These calculated values have been blurred a little, so none is exact

| Crystal | Space group | System | Functional | Remark | Result |
|---|---|---|---|---|---|
| polar orthorhombic hafnium(IV) oxide | Pca21, orthorhombic | interstitial aluminum diffusion, charge state +3 | approximate r2SCAN | 1 of the search's elastic bands or relaxations gave no result, which could hide a lower path | migration barrier height along [0 0 1] 2.14 eV |
| gallium mononitride (GaN) | - | Al(Ga)-C(Ga) complex | approximate HSE06 | - | association energy (Al(Ga)⁰ + C(Ga)⁺ → (Al(Ga)-C(Ga))⁺, energy released on pairing) -0.46 eV |